# Surrogate-model predictions for materials that may not exist (not calculations)

Calculations on MgIn2S4 (I-4) with ML-r2SCAN+rVV10 yield a mean lattice thermal conductivity with one isotope of each element at 300 K by the Boltzmann equation in r2SCAN of 7 W/(m K).
With ML-r2SCAN+D4, we obtain for KLuBeS3 (Cmcm) a mean lattice thermal conductivity with one isotope of each element at 300 K by the Boltzmann equation in r2SCAN of 2.6 W/(m K).
With ML-DFT-r2SCAN, we obtain for Ge3P4 (P63/m) (at 300 K) an isotopically pure lattice thermal conductivity of 29 W/(m K).
With ML-DFT-r2SCAN, we obtain for Ca3(BO3)2 (I-4m2, tetragonal) a mean lattice thermal conductivity with one isotope of each element at 300 K by the Boltzmann equation in r2SCAN of 2.6 W/(m K).
Calculations on Na2SrO2 (P-3m1, trigonal) (T/K = 300) with ML-DFT-r2SCAN yield an isotopically pure lattice thermal conductivity of 5 W/(m K).
Calculations on Ba3OTe2 (Pnma, orthorhombic) with ML-DFT-r2SCAN yield a mean lattice thermal conductivity with one isotope of each element at 300 K by the Boltzmann equation in r2SCAN of 1.1 W/(m K).
With ML-DFT-r2SCAN, we obtain for Hf3Cu2SeO7 (Cmm2, orthorhombic) (T/K = 300) an isotopically pure lattice thermal conductivity of 4 W/(m K).
Calculations on Zr3Sn5Te16 (R32, rhombohedral) (temperature: 300) with ML-DFT-r2SCAN yield a mean lattice thermal conductivity with one isotope of each element at 300 K by the Boltzmann equation in r2SCAN of 0.8 W/(m K).
Calculations on TlInTeO6 (P321, trigonal) with ML-DFT-r2SCAN yield a mean lattice thermal conductivity with one isotope of each element at 300 K by the Boltzmann equation in r2SCAN of 5 W/(m K).
Calculations on Cs2SnP2O6 (P-3m1) (at 300 K) with ML-DFT-r2SCAN yield an isotopically pure lattice thermal conductivity of 1.3 W/(m K).
With ML-r2SCAN+rVV10, we obtain for LaSeBr (P2_1/c, monoclinic) (temperature: 300) a mean lattice thermal conductivity with one isotope of each element at 300 K by the Boltzmann equation in r2SCAN of 1.3 W/(m K).
With ML-DFT-r2SCAN, we obtain for BaNi(SO4)2 (R-3, rhombohedral) (T/K = 300) an isotopically pure lattice thermal conductivity of 3 W/(m K).
Calculations on KSc3V2Ag2O11 (P2_12_12_1, orthorhombic) with ML-DFT-r2SCAN yield a mean lattice thermal conductivity with one isotope of each element at 300 K by the Boltzmann equation in r2SCAN of 1.2 W/(m K).
With ML-DFT-r2SCAN, we obtain for La2Ga4O9 (P2_1, monoclinic) (T/K = 300) an isotopically pure lattice thermal conductivity of 1.5 W/(m K).
With ML-r2SCAN+rVV10, we obtain for LaMgCuP2 (P3m1, trigonal) a mean lattice thermal conductivity with one isotope of each element at 300 K by the Boltzmann equation in r2SCAN of 3.1 W/(m K).
Calculations on Al2SbSe4 (P4/nnc, tetragonal) with ML-r2SCAN+rVV10 yield a mean lattice thermal conductivity with one isotope of each element at 300 K by the Boltzmann equation in r2SCAN of 3.1 W/(m K).
Calculations on MgZnSi2P4 (I-4, tetragonal) with ML-r2SCAN+rVV10 yield a mean lattice thermal conductivity with one isotope of each element at 300 K by the Boltzmann equation in r2SCAN of 21 W/(m K).
With ML-DFT-r2SCAN, we obtain for Mg3ZnTe2SeS (P2_1/m, monoclinic) (temperature: 300) a mean lattice thermal conductivity with one isotope of each element at 300 K by the Boltzmann equation in r2SCAN of 6 W/(m K).
With ML-DFT-r2SCAN, we obtain for Cs2PtSeO6 (P-3m1, trigonal) (T/K = 300) an isotopically pure lattice thermal conductivity of 6 W/(m K).
Calculations on Cs2B2Sb2O7 (P-3m1, trigonal) (T/K = 300) with ML-DFT-r2SCAN yield an isotopically pure lattice thermal conductivity of 1.7 W/(m K).
Calculations on Rh2GeO5 (Pbca) (at 300 K) with ML-DFT-r2SCAN yield an isotopically pure lattice thermal conductivity of 25 W/(m K).
Calculations on PdAs2O6 (Pmna, orthorhombic) (T/K = 300) with ML-DFT-r2SCAN yield an isotopically pure lattice thermal conductivity of 9 W/(m K).
With ML-DFT-r2SCAN, we obtain for RbYO2 (R-3m, rhombohedral) a mean lattice thermal conductivity with one isotope of each element at 300 K by the Boltzmann equation in r2SCAN of 8 W/(m K).
Calculations on C10H12N2O2 (P21) (at 300 K) with ML-DFT-r2SCAN yield an isotopically pure lattice thermal conductivity of 1.7 W/(m K).
Calculations on NaCa2YF8 (P2_1/c, monoclinic) with ML-DFT-r2SCAN yield a mean lattice thermal conductivity with one isotope of each element at 300 K by the Boltzmann equation in r2SCAN of 2.3 W/(m K).
Calculations on CON6 (Pnma, orthorhombic) (temperature: 300) with ML-DFT-r2SCAN yield a mean lattice thermal conductivity with one isotope of each element at 300 K by the Boltzmann equation in r2SCAN of 2.9 W/(m K).
With ML-r2SCAN+rVV10, we obtain for Fr3Rb3LaGd3Y2S12 (Pmc21) (at 300 K) an isotopically pure lattice thermal conductivity of 1.7 W/(m K).
Calculations on La3Mn2Al2Se2S7 (I-42d, tetragonal) (temperature: 300) with ML-DFT-r2SCAN yield a mean lattice thermal conductivity with one isotope of each element at 300 K by the Boltzmann equation in r2SCAN of 1.1 W/(m K).
With ML-r2SCAN+U, we obtain for Fr4Co3F10 (P-1) (at 300 K) an isotopically pure lattice thermal conductivity of 0.9 W/(m K).
With ML-DFT-r2SCAN, we obtain for Y2GeO4F2 (Pnma, orthorhombic) (T/K = 300) an isotopically pure lattice thermal conductivity of 6 W/(m K).
With ML-DFT-r2SCAN, we obtain for Sr2Y4Cr3InS14 (P2_1/c, monoclinic) (T/K = 300) an isotopically pure lattice thermal conductivity of 1.6 W/(m K).
With ML-DFT-r2SCAN, we obtain for NdHO (P4/nmm, tetragonal) (T/K = 300) an isotopically pure lattice thermal conductivity of 14 W/(m K).